Estimates for ideal, clean interfaces

{"compound": "PdTe2(0001) [P-3m1]/BaZrO3(100) [Pm-3m]", "method": "estimated r2SCAN+rVV10", "remark": "this method failed a lab check: work of separation", "work of separation [J/m²]": 0.49}
{"compound": "ScN(001) (rock salt structure)–Co(0001) interface", "method": "estimated r2SCAN+rVV10", "remark": "this method failed its lab check", "work of separation [J/m²]": 1.94}
{"compound": "La(0001) [P63/mmc]/Ca(111) [Fm-3m]", "method": "estimated r2SCAN+rVV10", "work of separation [J/m²]": 1.29}
{"compound": "CoSi2(111) [Fm-3m]/Ti2O(0001) [P-3m1]", "method": "estimated r2SCAN+rVV10", "work of separation [J/m²]": 4.46}
{"compound": "Fm-3m Pd(111) on Cmce Ga(001)", "method": "estimated r2SCAN+rVV10", "work of separation [J/m²]": 3.41}
{"compound": "CdSe(110) [F-43m]/Y3TaO7(100) [C2221]", "method": "estimated r2SCAN+rVV10", "work of separation [J/m²]": 0.81}
{"compound": "Cu(111) [Fm-3m]/ScPt3(100) [Pm-3m]", "method": "estimated r2SCAN+rVV10", "work of separation [J/m²]": 3.66}
{"compound": "P63/mmc CuS(0001) on Pm-3m HfIr3(111)", "method": "estimated r2SCAN+rVV10", "work of separation [J/m²]": 2.54}
{"compound": "Nb4O5(101) [P42/nmc]/Ti2AlC(0001) [P63/mmc]", "method": "estimated r2SCAN+rVV10", "work of separation [J/m²]": 3.37}
{"compound": "Cr5B3(101) [I4/mcm]/K2HgO2(001) [I4/mmm]", "method": "estimated r2SCAN+rVV10", "remark": "this method failed a lab check: work of separation", "work of separation [J/m²]": 0.69}
{"compound": "NbN(10-10) [P-6m2]/Ca2Ta2O7(100) [Fd-3m]", "method": "estimated r2SCAN+rVV10", "remark": "this method failed a lab check: work of separation", "work of separation [J/m²]": 0.79}
{"compound": "F-43m CdSe(110) on F-43m BP(100)", "method": "estimated r2SCAN+rVV10", "work of separation [J/m²]": 1.16}
{"compound": "NbGe2(0001) [P6222]/MoSe2(0001) [P63/mmc]", "method": "estimated r2SCAN+rVV10", "remark": "this method failed a lab check: work of separation", "work of separation [J/m²]": 0.71}
{"compound": "P4/mmm PdHg(101) on Pm-3m YAg(100)", "method": "estimated r2SCAN+rVV10", "work of separation [J/m²]": 2.97}
{"compound": "Nb2C(201) [Pnma]/AlB2(10-12) [P6/mmm]", "method": "estimated r2SCAN+rVV10", "work of separation [J/m²]": 3.83}
{"compound": "W(100) [Pm-3n]/BaBr2(100) [Pnma]", "method": "estimated r2SCAN+rVV10", "remark": "this method failed a lab check: work of separation", "work of separation [J/m²]": 0.91}
{"compound": "Pm-3m HoRh(100) on Pm-3m YMg(110)", "method": "estimated r2SCAN+rVV10", "work of separation [J/m²]": 3.32}
{"compound": "Pm-3m NbIr3(110) on P213 RhSi(100)", "method": "estimated r2SCAN+rVV10", "work of separation [J/m²]": 4.49}
{"compound": "TaMoN(001) [P4/nmm]/ThOTe(001) [P4/nmm]", "method": "estimated r2SCAN+rVV10", "remark": "this method failed a lab check: work of separation", "work of separation [J/m²]": 0.71}
{"compound": "CaO2(001) [I4/mmm]/BN(0001) [P63/mmc]", "method": "estimated r2SCAN+rVV10", "work of separation [J/m²]": 0.36}
{"compound": "TiSe2(0001) [P-3m1]/TaAs(001) [I41md]", "method": "estimated r2SCAN+rVV10", "work of separation [J/m²]": 2}
{"compound": "P6/mmm ZrB2(10-11) on Pnnm CaCl2(110)", "method": "estimated r2SCAN+rVV10", "remark": "this method failed a lab check: work of separation", "work of separation [J/m²]": 0.76}
{"compound": "P6/mmm YCo5(11-21) on P63/mmc Ti(10-10)", "method": "estimated r2SCAN+rVV10", "work of separation [J/m²]": 4.61}
{"compound": "Pm-3m BaSnO3(100) on Fm-3m CaTe(100)", "method": "estimated r2SCAN+rVV10", "work of separation [J/m²]": 0.94}
{"compound": "Al-terminated AlB2(0001) (aluminium diboride structure)–Ru(0001) interface", "method": "estimated r2SCAN+rVV10", "remark": "this method has passed no lab check, and failed one on pairs that react", "work of separation [J/m²]": 4.62}
{"compound": "Fm-3m Xe(111) on Pnma MoO3(100)", "method": "estimated r2SCAN+rVV10", "work of separation [J/m²]": 0.14}
{"compound": "Cu3TaS4(110) [P-43m]/La2Si2O7(011) [P21/c]", "method": "estimated r2SCAN+rVV10", "work of separation [J/m²]": 1.02}
{"compound": "CoGa(110) [Pm-3m]/HgCdTe2(100) [P-4m2] [zincblende (110)]", "method": "estimated r2SCAN+rVV10", "remark": "this method failed a lab check: work of separation", "work of separation [J/m²]": 1.16}
{"compound": "Pnnm InS(010) on R-3m NaErS2(10-11)", "method": "estimated r2SCAN+rVV10", "work of separation [J/m²]": 0.78}
{"compound": "Ag(100) [Fm-3m]/KNbO3(100) [Amm2]", "method": "estimated r2SCAN+rVV10", "remark": "this method failed a lab check: work of separation", "work of separation [J/m²]": 0.37}
{"compound": "Ni2Ge(100) [Pnma]/YSi2(10-11) [P6/mmm]", "method": "estimated r2SCAN+rVV10", "work of separation [J/m²]": 2.42}
{"compound": "Nb4N5(100) [I4/m]/Ba2Nb5O9(001) [P4/mmm]", "method": "estimated r2SCAN+rVV10", "work of separation [J/m²]": 1.76}